Estimates for ideal, clean interfaces

Task: estimate the ML-predicted r²SCAN+rVV10 result for a PtSn2(110)/Ti6O(10-10) junction.
Answer: interface separation energy 3.1 J/m2

Q: What does ML-predicted r²SCAN+rVV10 give for Hf(0001) on a Na2O(110) (antifluorite structure) substrate (remark: this method failed a lab check: a work of adhesion's change between two substrates)?
A: The work of interfacial separation per unit area is 1.98 J/m2.

Task: estimate the ML-predicted r²SCAN+rVV10 result for a ThTe(110)/BeS(110) junction (remark: this method failed a lab check: work of separation).
Answer: interface separation energy 0.64 J/m2

Q: What does ML-predicted r²SCAN+rVV10 give for R-3m Ti5Al2C3(0001) on Fm-3m TbTe(100)?
A: The interface separation energy is 2.14 J/m2.

Task: estimate the ML-predicted r²SCAN+rVV10 result for a V8N(100)/Bi2Te3(0001) junction (remark: this method failed a lab check: work of separation).
Answer: interface separation energy 2.32 J/m2

Task: estimate the ML-predicted r²SCAN+rVV10 result for an AlN(11-20)/ZnO(11-20) junction.
Answer: interface separation energy 4 J/m2

Q: What does ML-predicted r²SCAN+rVV10 give for P4/nmm CuMnAs(100) on P-3m1 Ag2BaS2(0001) (remark: this method failed a lab check: work of separation)?
A: The interface separation energy is 1.22 J/m2.

Q: What does ML-predicted r²SCAN+rVV10 give for a CsHgF3(100)/CdTe(110) junction?
A: The interface separation energy is 0.87 J/m2.

Task: estimate the ML-predicted r²SCAN+rVV10 result for a GeS(001)/SrF2(111) junction.
Answer: interface separation energy 0.2 J/m2

Task: estimate the ML-predicted r²SCAN+rVV10 result for a BaBiO3(10-1)/KNdS2(10-14) junction.
Answer: interface separation energy 1.12 J/m2

Q: What does ML-predicted r²SCAN+rVV10 give for a ZrN(100)/Bi(0001) junction?
A: The interface separation energy is 0.88 J/m2.

Task: estimate the ML-predicted r²SCAN+rVV10 result for a Hf(0001)/NiSb2(110) junction.
Answer: interface separation energy 3.44 J/m2

Q: What does ML-predicted r²SCAN+rVV10 give for I4/mcm CuAl2(101) on P4/mmm PdHg(101)?
A: The interface separation energy is 2.47 J/m2.

Q: What does ML-predicted r²SCAN+rVV10 give for In(101) on a Sr-terminated SrHfO3(101) (orthorhombic perovskite structure) substrate (remark: this method failed a lab check: a work of adhesion's change between two substrates)?
A: The work of interfacial separation per unit area is 0.71 J/m2.

Q: What does ML-predicted r²SCAN+rVV10 give for a PbClF(001)/ScN(100) junction?
A: The interface separation energy is 0.41 J/m2.

Task: estimate the ML-predicted r²SCAN+rVV10 result for a FePt(101)/AlF3(0001) junction (remark: this method failed a lab check: work of separation).
Answer: interface separation energy 0.63 J/m2